Properties predicted by machine learning for known or invented materials (not simulated directly)

Ti2BeCd2PoO9 (space group C2, no. 5)
functional: ML-HSE
estimated band gap: 3.76 eV

CsKPt2Se4F2 (space group P2_1/m, no. 11)
functional: ML-HSE
estimated band gap: 1.75 eV

MgNaN (space group P6_3/mmc, no. 194)
functional: ML-HSE
estimated band gap: 1.71 eV

TiCuPS (space group P4/nmm, no. 129)
functional: ML-HSE
estimated band gap: 0.00 eV